Predictions of a model fitted to DFT for real and hypothetical materials.

When monoclinic NaGeSiN<sub>3</sub> [P2<sub>1</sub>, #4] is calculated with ML-r2SCAN+rVV10, the mean electron effective mass is 0.36 m_e.
When orthorhombic ordered Na<sub>0.25</sub>Rb<sub>0.75</sub>Br [Cmmm, #65] is calculated with ML-r2SCAN+rVV10, the mean electron effective mass is 0.37 m_e.
When triclinic Rb<sub>3</sub>Li<sub>8</sub>ZnBr<sub>10</sub>Cl<sub>3</sub> [P1, #1] is calculated with ML-r2SCAN+rVV10, the mean electron effective mass is 0.48 m_e.
When Cl6K2LiSb [#146] is calculated with ML-r2SCAN+rVV10, the mean electron effective mass is 1.62 m_e.
When rhombohedral sodium gallate [R-3m, #166] is calculated with ML-r2SCAN+U, the mean electron effective mass is 0.32 m_e.
When RbLaCdTe3 [Cmcm] is calculated with ML-r2SCAN+rVV10, the mean electron effective mass is 0.59 m_e.
We ran ML-DFT-r2SCAN on triclinic CaCuF<sub>6</sub> [P-1, #2] and found that its mean electron effective mass is 7.1 m_e.
We ran ML-DFT-r2SCAN on RaO [Fm-3m] and found that its mean electron effective mass is 0.43 m_e.
We ran ML-DFT-r2SCAN on monoclinic CuSe<sub>3</sub>O<sub>8</sub> [C2/m, #12] and found that its mean electron effective mass is 10.2 m_e.
We ran ML-r2SCAN+U on rhombohedral Mg<sub>3</sub>Ni<sub>5</sub>O<sub>8</sub> [R-3m, #166] and found that its mean electron effective mass is 2.03 m_e.
When monoclinic RbGaCl<sub>3</sub> [P2<sub>1</sub>/c, #14] is calculated with ML-r2SCAN+rVV10, the mean electron effective mass is 2.73 m_e.
When tetragonal RbZn<sub>2</sub>AlS<sub>4</sub> [I-42m, #121] is calculated with ML-DFT-r2SCAN, the mean electron effective mass is 0.272 m_e.